Learned estimates of DFT results for real and hypothetical materials

[ML-HSE06, on the structure from r2SCAN+U] orthorhombic CoVO₃ in I222: electronic permittivity = 5.3
[ML-r2SCAN+rVV10] monoclinic Si₂H₁₀C₁₇O₁₁ in P2₁/c: predicted band gap = 2.7 eV
[ML-r2SCAN with HSE06 band edges] orthorhombic FeAs₄ in C222₁, interstitial H (Hᵢ), in the growth limit that most favours this defect (remark: further charges may be stable): formation energy with Fermi level in mid gap = 1.3 eV
[ML-r2SCAN+rVV10] monoclinic SrC₂O₄N₄H₆ in P2₁/c: mean electron effective mass = 1.0 m_e
[ML-r2SCAN+U] trigonal CoCrTeO₆ in P3̄1c: shear modulus = 71 GPa
[ML-DFT (r2SCAN)] C7H7NO6Zn in C2/c, neutral H vacancy, H-rich: formation energy = 2.5 eV
[ML-DFT-PBEsol] SrY3Te4 in Cmmm, (010) surface: surface energy = 0.4 J/m2
[ML-DFT (r2SCAN)] trigonal AcAlTeO₆ in P3̄1c, (0001)-oriented surface: surface energy = 1.3 J/m2